At the ML-r2SCAN+rVV10 level, NbN (10-10) (P-6m2)/ScTaO4 (11-1) (P2/c) (remark: this method failed a lab check) shows an interface separation energy of 1.3 J/m².
According to ML-r2SCAN+rVV10, Si3Ge (112) (P-4m2) [diamond structure (110)]/LaAlO3 (100) (Pm-3m), coincidence cell 3 (remark: this method failed a lab check) has an interface separation energy of 1.8 J/m².
At the ML-r2SCAN+rVV10 level, Cs (110) (Im-3m)/HfZrO4 (101) (P-1) [baddeleyite (-101)] (remark: this method failed a lab check) shows an interface separation energy of 0.6 J/m².
According to ML-r2SCAN+rVV10, Co2B (110) (I4/mcm)/Si (111) (Fd-3m) (remark: this method failed a lab check) has an interface separation energy of 4.0 J/m².
At the ML-r2SCAN+rVV10 level, TaC (100) (Fm-3m)/InTaO4 (110) (P2/c) (remark: this method failed a lab check) shows an interface separation energy of 1.6 J/m².
According to ML-r2SCAN+rVV10, SiGe (110) (F-43m)/CdTe (100) (F-43m) (remark: this method failed a lab check) has an interface separation energy of 1.0 J/m².
According to ML-r2SCAN+rVV10, SnO2 (110) (P4_2/mnm)/BaZrN2 (001) (P4/nmm) (remark: this method failed a lab check) has an interface separation energy of 1.0 J/m².
According to ML-r2SCAN+rVV10, HfSiS (001) (P4/nmm)/Ca3SiO (001) (Pnma) (remark: this method failed a lab check) has an interface separation energy of 0.9 J/m².
According to ML-r2SCAN+rVV10, SiO2 (001) (P4_12_12)/La2Zr2O7 (110) (Fd-3m) (remark: this method failed a lab check) has an interface separation energy of 1.8 J/m².
According to ML-r2SCAN+rVV10, Pnma CaTiO3(100) on P-4m2 HgCdTe2(001) [zincblende (100)] (remark: this method failed a lab check) has an interface separation energy of 0.3 J/m².
At the ML-r2SCAN+rVV10 level, P41212 Ti5Si4(001) on F-43m ZnTe(110) (remark: this method failed a lab check) shows an interface separation energy of 1.5 J/m².
According to ML-r2SCAN+rVV10, YZn (111) (Pm-3m)/IrO2 (110) (P4_2/mnm) (remark: this method failed a lab check) has an interface separation energy of 4.9 J/m².
At the ML-r2SCAN+rVV10 level, SiO2 (100) (P4_12_12)/AgAlTe2 (103) (I-42d), coincidence cell 4 (remark: this method failed a lab check) shows an interface separation energy of 1.9 J/m².
At the ML-r2SCAN+rVV10 level, ZnAl2Te4 (100) (I-4)/InGaZnO4 (11-20) (R3m) (remark: this method failed a lab check) shows an interface separation energy of 0.3 J/m².
At the ML-r2SCAN+rVV10 level, MgF2 (110) (P4_2/mnm)/TlSbTe2 (11-20) (R-3m) (remark: this method failed a lab check) shows an interface separation energy of 0.3 J/m².
At the ML-r2SCAN+rVV10 level, PbS (110) (Fm-3m)/Ba3CdNb2O9 (11-20) (P-3m1) (remark: this method failed a lab check) shows an interface separation energy of 0.8 J/m².
At the ML-r2SCAN+rVV10 level, TaSb2 (20-1) (C2/m)/CdGa2As2 (10-14) (R-3m) (remark: this method failed a lab check) shows an interface separation energy of 1.0 J/m².
According to ML-r2SCAN+rVV10, Pm-3m Rb3AuO(110) on Fd-3m Si(100) (remark: this method failed a lab check) has an interface separation energy of 1.1 J/m².
At the ML-r2SCAN+rVV10 level, HfH2 (101) (I4/mmm)/Li2Se (110) (Fm-3m) (remark: this method failed a lab check) shows an interface separation energy of 0.7 J/m².
At the ML-r2SCAN+rVV10 level, Bi4Ge3O12 (110) (I-43d)/GeTe (110) (Fm-3m) (remark: this method failed a lab check) shows an interface separation energy of 0.7 J/m².
According to ML-r2SCAN+rVV10, NdSF (001) (P4/nmm)/Ag (100) (Fm-3m) (remark: this method failed a lab check) has an interface separation energy of 1.0 J/m².
According to ML-r2SCAN+rVV10, Cu2ZnSiS4 (110) (Pmn2_1)/SiSe2 (100) (Ibam) (remark: this method failed a lab check) has an interface separation energy of 0.2 J/m².
At the ML-r2SCAN+rVV10 level, SrZnO2 (101) (Pnma)/Gd3NbO7 (100) (Cmcm) (remark: this method failed a lab check) shows an interface separation energy of 2.0 J/m².
At the ML-r2SCAN+rVV10 level, Sr2TiO4 (001) (I4/mmm)/GaN (110) (F-43m) (remark: this method failed a lab check) shows an interface separation energy of 1.4 J/m².